Estimated by a model fitted to DFT

* P63/mmc Mo2GaC(10-10) on Pm-3m TiRe(110): estimated r2SCAN+rVV10 W_sep 4.14 J/m²
* Ru7B3(10-10) [P63mc]/LiO(10-10) [P63/mmc] interface: estimated r2SCAN+rVV10 (remark: this method failed a lab check: work of separation) W_sep 2.37 J/m²
* PtGeSe(010) [Pca21]/Ga2O3(100) [C2/m] interface: estimated r2SCAN+rVV10 W_sep 0.4 J/m²
* Pm-3m PaIr3(100) on Pm-3m YB6(110): estimated r2SCAN+rVV10 W_sep 4.87 J/m²
* PtSb(10-11) [P63/mmc]/In(110) [I4/mmm] interface: estimated r2SCAN+rVV10 W_sep 1.92 J/m²
* Ta3B2(100) [P4/mbm]/BP(100) [F-43m] interface: estimated r2SCAN+rVV10 (remark: this method failed a lab check: work of separation) W_sep 5.08 J/m²
* CdP2(100) [Pna21]/BaAu2P4(001) [Fddd] interface: estimated r2SCAN+rVV10 W_sep 0.97 J/m²
* ZrRh3(100) [Pm-3m]/AlInN2(010) [Pmc21] [wurtzite (10-10)] interface: estimated r2SCAN+rVV10 (remark: this method failed a lab check: work of separation) W_sep 3 J/m²
* P-6m2 TaN(10-10) on Fm-3m PaAs(100): estimated r2SCAN+rVV10 W_sep 2.02 J/m²
* NiMnSb(111) [F-43m]/GaAs(111)B [F-43m] interface: estimated r2SCAN+rVV10 (remark: this method failed a lab check: work of separation) W_sep 2.42 J/m²
* MoP(10-11) [P-6m2]/YP(100) [Fm-3m] interface: estimated r2SCAN+rVV10 W_sep 1.82 J/m²
* ZrRh3(111) [Pm-3m]/Er(0001) [P63/mmc] interface: estimated r2SCAN+rVV10 W_sep 4.05 J/m²
* CaAg(001) [Cmcm]/CoAl(110) [Pm-3m] interface: estimated r2SCAN+rVV10 W_sep 2.16 J/m²
* TiSi2(010) [Fddd]/Al2O3(0001) [R-3c] interface: estimated r2SCAN+rVV10 (remark: this method failed a lab check: work of separation) W_sep 1.19 J/m²
* orthorhombic perovskite-type LaGaO3(010) covered by Cr(110): estimated r2SCAN+rVV10 (remark: this method failed a lab check: a work of adhesion's change between two substrates) W_sep 2.99 J/m²
* rock salt-type KCl(001) covered by CuZn(110): estimated r2SCAN+rVV10 (remark: this method failed a lab check: a work of adhesion's change between two substrates) W_sep 0.33 J/m²
* P63/mmc PdTe(0001) on Pm-3m ThRh3(111): estimated r2SCAN+rVV10 W_sep 2.5 J/m²
* Sr(0001) [P63/mmc]/VB2(10-11) [P6/mmm] interface: estimated r2SCAN+rVV10 W_sep 2.03 J/m²
* Pm-3m SmRh(110) on P63/mmc Co(0001): estimated r2SCAN+rVV10 W_sep 3.24 J/m²
* NdCd(110) [Pm-3m]/VB(010) [Cmcm] interface: estimated r2SCAN+rVV10 W_sep 3.19 J/m²
* CuAu(101) [P4/mmm]/MnIr(110) [P4/mmm] interface: estimated r2SCAN+rVV10 W_sep 3.34 J/m²
* Fm-3m TiN(100) on Fd-3m LaMg2(111): estimated r2SCAN+rVV10 W_sep 1.38 J/m²
* BaTe2(112) [I4/mcm]/RbSmSe2(10-11) [R-3m] interface: estimated r2SCAN+rVV10 W_sep 0.48 J/m²
* HfN(100) [Fm-3m]/ZrO2(100) [P42/nmc] interface: estimated r2SCAN+rVV10 (remark: this method failed a lab check: work of separation) W_sep 1.84 J/m²
* Mo5Ge3(100) [I4/mcm]/V3Ge(100) [Pm-3n] interface: estimated r2SCAN+rVV10 W_sep 3.61 J/m²
* Li(110) [Im-3m]/MoGe2(100) [Pnma] interface: estimated r2SCAN+rVV10 W_sep 2.08 J/m²
* CrB-type YSi(111) covered by Tl(0001): estimated r2SCAN+rVV10 (remark: this method has passed no lab check, and failed one on pairs that react) W_sep 1.12 J/m²
* ZnSe(110) [F-43m]/ZrGeTe4(010) [Cmc21] interface: estimated r2SCAN+rVV10 W_sep 0.29 J/m²
* Bi(0001) on SiO2(111) (α-cristobalite structure): estimated r2SCAN+rVV10 (remark: this method failed a lab check: a work of adhesion's change between two substrates) W_sep 0.3 J/m²
* PrMg(100) [Pm-3m]/TiW(111) [Fd-3m] [bcc (111)] interface: estimated r2SCAN+rVV10 W_sep 3.19 J/m²
* Rh(111) [Fm-3m]/YGa2(0001) [P6/mmm] interface: estimated r2SCAN+rVV10 W_sep 4 J/m²
* Sr(0001) [P63/mmc]/MnAs(10-11) [P63/mmc] interface: estimated r2SCAN+rVV10 W_sep 1.88 J/m²